Estimated by a model fitted to DFT

## ErAuSn(110) (F-43m) with a Pd2Ge(10-10) (P-62m) overlayer
surrogate r2SCAN+rVV10 results
remark: this method failed a lab check: work of separation
work of separation: 2.69 J m-2

## Pm-3m ErMg(110) on I222 Ag2BaSnSe4(001)
surrogate r2SCAN+rVV10 results
remark: this method failed a lab check: work of separation
work of separation: 2.14 J m-2

## xenon(100) (Fm-3m) with a SrTiN2(001) (P4/nmm) overlayer
surrogate r2SCAN+rVV10 results
work of separation: 0.25 J m-2

## Pnma CaZrO3(100) on Pm-3m BaSnO3(110)
surrogate r2SCAN+rVV10 results
work of separation: 3.07 J m-2

## tungsten(100) (Pm-3n) with a ThNi2(0001) (P6/mmm) overlayer
surrogate r2SCAN+rVV10 results
work of separation: 5.26 J m-2

## zirconia(100) (P4_2/nmc) with a Ge2As2Te5(0001) (P-3m1) overlayer
surrogate r2SCAN+rVV10 results
work of separation: 0.49 J m-2

## P6/mmm MgB2(10-10) on Cmcm InPO4(001)
surrogate r2SCAN+rVV10 results
remark: this method failed a lab check: work of separation
work of separation: 2.11 J m-2

## neodymium scandate (101) (Pnma) with a ZrPtGe(100) (Pnma) overlayer
surrogate r2SCAN+rVV10 results
remark: this method failed a lab check: work of separation
work of separation: 2.43 J m-2